Estimates for ideal, clean interfaces

compound & method & remark & ideal work of separation [J m-2] \\
\hline
ScPt(110) grown on SrPd2(111) & estimated r²SCAN+rVV10 & - & 2.22 \\
InTe(111) grown on Tc(10-10) & estimated r²SCAN+rVV10 & - & 2.21 \\
Hf(0001) bonded to BeO(11−20) (wurtzite type) & estimated r²SCAN+rVV10 & this method failed a lab check: a work of adhesion's change between two substrates & 1.22 \\
HfN(100) grown on 1T'-MoTe2(001) & estimated r²SCAN+rVV10 & - & 1.44 \\
SrRuO3(010) grown on BaPd(010) & estimated r²SCAN+rVV10 & - & 2.65 \\
R-3 ZnTiO3(0001) on P63mc CdSe(0001)A & estimated r²SCAN+rVV10 & - & 0.71 \\
PtSb(10-11) grown on Ni3N(0001) & estimated r²SCAN+rVV10 & - & 3.01 \\
Nb3Pt(111) grown on K(111) & estimated r²SCAN+rVV10 & - & 1.2 \\
Co(0001) bonded to YAlO3(100) (orthorhombic perovskite type) & estimated r²SCAN+rVV10 & this method failed a lab check: a work of adhesion's change between two substrates & 1.38 \\
I4/mmm Pt2Si(112) on Pm-3m NdHg(100) & estimated r²SCAN+rVV10 & - & 3.3 \\
Pb(111) bonded to Al-terminated Nb2AlC(0001) (211 MAX type) & estimated r²SCAN+rVV10 & this method has passed no lab check, and failed one on pairs that react & 1.59 \\
PtTe(0001) grown on ZrGe(001) & estimated r²SCAN+rVV10 & - & 1.4 \\
F-43m AlAs(110) on R-3m RbHoSe2(0001) & estimated r²SCAN+rVV10 & - & 0.16 \\
Sc5Ge3(10-10) grown on B13C2(01-12) & estimated r²SCAN+rVV10 & - & 4.08 \\
Ba3SnO(100) grown on IrGe(001) & estimated r²SCAN+rVV10 & - & 2.01 \\
Ti(0001) grown on Ni2Ge(101) & estimated r²SCAN+rVV10 & - & 4.48 \\
Ta2AlC(0001) grown on MgPSe3(0001) & estimated r²SCAN+rVV10 & this method failed a lab check: work of separation & 3.12 \\
TiO2(101) (I4_1/amd) grown on CsF(110) & estimated r²SCAN+rVV10 & - & 0.71 \\
hexagonal Co(0001) grown on YOF(0001) & estimated r²SCAN+rVV10 & this method failed a lab check: work of separation & 0.47 \\
ScPt3(111) grown on MoN(11-20) & estimated r²SCAN+rVV10 & - & 3.79 \\
Zn2SnO4(101) [spinel (111)] grown on CaH2(001) & estimated r²SCAN+rVV10 & - & 1.93 \\
P4/mmm CuAu(001) on I4/mmm WSi2(110) & estimated r²SCAN+rVV10 & - & 3.54 \\
LuIr2(100) grown on YPt2(110) & estimated r²SCAN+rVV10 & - & 3.5 \\
P63/mmc NiSb(0001) on P63mc BeO(10-10) & estimated r²SCAN+rVV10 & this method failed a lab check: work of separation & 1.14 \\
GdNbO4(010) grown on HfSiO4(110) & estimated r²SCAN+rVV10 & - & 1.11 \\
In(001) grown on BP(100) & estimated r²SCAN+rVV10 & this method failed a lab check: work of separation & 1.99 \\
BaNbO3(100) grown on ThGe(100) & estimated r²SCAN+rVV10 & - & 1.51 \\
TbNiSb(100) grown on TmOI(001) & estimated r²SCAN+rVV10 & - & 0.75 \\
NdRhO3(100) grown on Cu3VSe4(110) & estimated r²SCAN+rVV10 & - & 1.29 \\
Ni2Ge(101) grown on InS(010) & estimated r²SCAN+rVV10 & this method failed a lab check: work of separation & 1.78 \\
P6/mmm NbB2(0001) on P63/mmc Zr(0001) & estimated r²SCAN+rVV10 & - & 7.52 \\
GaP(100) grown on GaAs(100) & estimated r²SCAN+rVV10 & - & 2.56 \\